film of a-Ga$_{0.9}$Pr$_{0.1}$O$_{1.09}$N$_{0.27}$ on GaN / ML-r2SCAN with hybrid band edges (remark: a learned potential made the glass; this method failed a lab check; 4f levels left out) / barrier height for electrons going from the semiconductor to the insulator: 0.39 eV
amorphous Y61Sr39 oxynitride with 83% N / ML-r2SCAN+rVV10 (remark: a learned potential made the glass) / elastic modulus: 64 GPa
Os(10-10) [P6$_3$/mmc]/ZrS$_3$(001) [P2$_1$/m] interface / ML-r2SCAN+rVV10 (remark: this method failed a lab check) / ideal work of separation (W$_{sep}$): 2.33 J/m2
monolayer BiOI on As(0001) / ML-r2SCAN+rVV10 / unrelaxed W$_{sep}$: 0.23 J/m2
Os(0001) on Ti2N(101) (anti-rutile structure) / ML-r2SCAN+rVV10 (remark: this method failed a lab check) / separation work: 3.99 J/m2
NbRu(110) [P4/mmm]/ZnTe(110) [F-43m] contact / ML-r2SCAN+rVV10 with HSE06 band edges (remark: this method failed a lab check) / Schottky barrier to the conduction band: 0.75 eV
Al$_{0.625}$Ga$_{0.375}$As$_{0.875}$P$_{0.125}$/In$_{0.1875}$Al$_{0.5625}$Ga$_{0.25}$As heterojunction on a (001) GaAs substrate / ML-HSE06 + spin-orbit coupling (remark: this method failed a lab check) / barrier height for holes going from the first layer to the second layer: -0.16 eV
largely disordered BeZr on amorphous Al2O3 / ML-r²SCAN (remark: a learned potential made the glass; this method failed a lab check) / gate electrode EWF: 3.58 eV
Cr$_2$CoBaO$_8$ in P-1, No. 2 / ML-r2SCAN+U / heat of formation: -2.03 eV/atom
Na2Ti3O7 in P21/m / ML-r²SCAN / estimated band gap: 3.55 eV
CuGa2 on AlGaN2(0001) / ML-r2SCAN with HSE06 band edges (remark: this method failed a lab check) / Schottky barrier to the conduction band: 1.92 eV
Nb(110) on TiO2-ended SrTiO3(001) (cubic perovskite structure) / ML-r2SCAN+rVV10 (remark: this method failed a lab check) / separation work: 2.56 J/m2
CdTe(110) covered by Lu / ML-r2SCAN with HSE06 band edges (remark: this method failed a lab check) / Schottky barrier to the conduction band: -0.17 eV
diamond(111) covered by Pd$_2$As / ML-r2SCAN with HSE06 band edges (remark: this method failed a lab check) / Schottky barrier to the conduction band: 4.15 eV
non-crystalline 29In$_2$O$_3$·43.9SiO$_2$·15.5WO$_3$·11.6ZnO / ML-r²SCAN (remark: a learned potential made the glass) / ε$_s$: 10.6
Zn4Sb2O9 in P-3c1 / ML-DD-RSH-CAM with spin-orbit coupling / estimated band gap: 4.56 eV
SrSn$_{0.5}$Ti$_{0.5}$O$_3$/AgNbO$_3$ heterojunction on a (001) SrHf$_{0.25}$Ti$_{0.75}$O$_3$ substrate / an ML model of a dielectric-dependent hybrid + spin-orbit coupling (remark: this method failed a lab check) / barrier height for electrons going from the first layer to the second layer: -1.85 eV
Co$_3$Al$_4$Sc$_3$Sb$_8$ in F-43m, No. 216 / ML-r²SCAN / estimated band gap: 0.00 eV
Ir(001) deposited on V-terminated V$_3$Si(001) / ML-r2SCAN+rVV10 (remark: this method failed a lab check) / separation work: 5.89 J/m2
ZnO(0001) covered by IrO$_2$ / ML-r²SCAN / specific interfacial energy: 1.17 J/m2
TaK$_3$Te$_2$Se$_2$(001) surface in Pnma, No. 62 / ML-RPBE / DFT-RPBE adsorption energy E$_{ads}$ of H: 0.94 eV
ZnAg$_2$SiTe$_4$ in I-4, No. 82 / ML-r2SCAN+rVV10 (remark: without LO-TO splitting) / highest Γ-point phonon frequency: 334 cm⁻¹
Zr$_7$Ba$_2$O$_{16}$ in R-3, No. 148, oxygen self-interstitial (O$_\text{i}$), under the most favorable growth conditions for the defect / ML-r2SCAN with HSE06 band edges (remark: further charges may be stable) / midgap formation energy: 1.08 eV
BaBe4CN2 in Amm2, (113) surface / ML-r²SCAN / surface energy σ: 0.98 J/m2